Properties predicted by machine learning for possibly hypothetical materials

Calculations on Sb<sub>25</sub>Ge<sub>29</sub>Te<sub>27</sub>Ga<sub>19</sub> glass with ML-r2SCAN+rVV10 (remark: a learned potential made the glass) yield a ΔE<sub>f</sub> of -0.01 eV per atom.

With ML-r2SCAN+rVV10, we obtain for amorphous La44Zr35Hf21 oxide (remark: a learned potential made the glass) a ΔE<sub>f</sub> of -3.75 eV per atom.

With ML-r2SCAN+rVV10, we obtain for 30.5B<sub>2</sub>O<sub>3</sub>–43.8SiO<sub>2</sub>–15.6P<sub>2</sub>O<sub>5</sub>–10.2Al<sub>2</sub>O<sub>3</sub> glass (mol%) (remark: a learned potential made the glass) a ΔE<sub>f</sub> of -2.68 eV per atom.

With ML-r2SCAN, we obtain for amorphous Ta68La17B15 (remark: a learned potential made the glass) a ΔE<sub>f</sub> of 0.12 eV per atom.

Calculations on Te<sub>0.82</sub>Si<sub>0.18</sub>O<sub>1.714</sub>N<sub>0.19</sub> glass with ML-r2SCAN+rVV10 (remark: a learned potential made the glass) yield a ΔE<sub>f</sub> of -1.32 eV per atom.

With ML-r2SCAN, we obtain for amorphous Mo62Co28B10 (remark: a learned potential made the glass) a ΔE<sub>f</sub> of 0.21 eV per atom.

Calculations on amorphous Fe87B5Si8 with ML-r2SCAN (remark: a learned potential made the glass) yield a ΔE<sub>f</sub> of 0.04 eV per atom.

With ML-r2SCAN+rVV10, we obtain for amorphous La47Sr28Ta25 oxide (remark: a learned potential made the glass) a ΔE<sub>f</sub> of -3.47 eV per atom.

With ML-r2SCAN+rVV10, we obtain for 68SiO<sub>2</sub>–24ZnO–8GeO<sub>2</sub> glass (mol%) (remark: a learned potential made the glass) a ΔE<sub>f</sub> of -2.60 eV per atom.

Calculations on amorphous Co80B15Si3Al2 with ML-r2SCAN (remark: a learned potential made the glass) yield a ΔE<sub>f</sub> of 0.02 eV per atom.

With ML-r2SCAN+rVV10, we obtain for In<sub>9</sub>Ti<sub>4</sub>Se<sub>73</sub>S<sub>14</sub> glass (remark: a learned potential made the glass) a ΔE<sub>f</sub> of -0.13 eV per atom.

With ML-r2SCAN+rVV10, we obtain for amorphous Ta60Y40 oxide (remark: a learned potential made the glass) a ΔE<sub>f</sub> of -3.37 eV per atom.